Surrogate-model predictions

With surrogate r2SCAN+rVV10, we obtain for body-centered cubic V(100) on top of hexagonal LaCu$_2$(0001) an ideal work of separation of 3.69 J/m².
Calculations on cubic NiAl(110) on top of tetragonal LuVO$_4$(110) with surrogate r2SCAN+rVV10 (remark: this method failed a lab check: work of separation) yield an ideal work of separation of 0.78 J/m².
Calculations on cubic Laves phase PrMg$_2$(111) on top of cubic CaTe(100) with surrogate r2SCAN+rVV10 (remark: this method failed a lab check: work of separation) yield an ideal work of separation of 0.79 J/m².
Calculations on B35 CoSn(0001) on top of orthorhombic SrSn(010) with surrogate r2SCAN+rVV10 yield an ideal work of separation of 1.51 J/m².
With surrogate r2SCAN+rVV10, we obtain for cubic TaC(100) on top of tetragonal Ba$_2$ZnN$_2$(001) (remark: this method failed a lab check: work of separation) an ideal work of separation of 1.07 J/m².
With surrogate r2SCAN+rVV10, we obtain for face-centered cubic Ag(100) on top of orthorhombic CsPbBr$_3$(010) (remark: this method failed a lab check: work of separation) an ideal work of separation of 0.66 J/m².
Calculations on L12 Ni$_3$Si(110) on top of cubic MgPd(100) with surrogate r2SCAN+rVV10 yield an ideal work of separation of 3.52 J/m².
Calculations on P42/mnm MnF2(100) on I4/mmm RbAgO(110) with surrogate r2SCAN+rVV10 yield an ideal work of separation of 0.49 J/m².
Calculations on SnSe(010) [Cmcm] on top of zircon-type ThSiO$_4$(110) with surrogate r2SCAN+rVV10 yield an ideal work of separation of 0.42 J/m².
With surrogate r2SCAN+rVV10, we obtain for tetragonal Zr$_2$Si(101) on top of hexagonal NbAu$_2$(11$\bar{2}$0) an ideal work of separation of 3.45 J/m².
With surrogate r2SCAN+rVV10, we obtain for tetragonal Nb$_3$Si$_2$(110) on top of monoclinic Y$_2$GeO$_5$(20$\bar{1}$) (remark: this method failed a lab check: work of separation) an ideal work of separation of 2.3 J/m².
Calculations on hexagonal Ti(0001) on top of orthorhombic Ca$_3$VN$_3$(001) with surrogate r2SCAN+rVV10 (remark: this method failed a lab check: work of separation) yield an ideal work of separation of 2.6 J/m².
With surrogate r2SCAN+rVV10, we obtain for Fm-3m VN(100) on Fm-3m Pb(100) an ideal work of separation of 0.8 J/m².
Calculations on NaCl-type ErAs(100) on top of NaCl-type TbAs(100) with surrogate r2SCAN+rVV10 yield an ideal work of separation of 1.77 J/m².
With surrogate r2SCAN+rVV10, we obtain for face-centered cubic Rh(111) on top of cubic InP(110) (remark: this method failed a lab check: work of separation) an ideal work of separation of 3.03 J/m².
Calculations on Y(0001)/W$_2$C(101) with surrogate r2SCAN+rVV10 (remark: this method has passed no lab check, and failed one on pairs that react) yield an ideal work of separation of 3.81 J/m².